Output of a DFT surrogate for known or invented materials (not simulated directly).

## stack of two Rh2Te5 monolayers
ML-r2SCAN+rVV10 results
remark: this method failed a lab check
work of separation: 0.727 J m⁻²

## Ba5Si2N6 in C2/m, #12, N_i
ML-r2SCAN with HSE06 band edges results
remark: further charges may be stable
ε(0/-) − Ev: 1.44 eV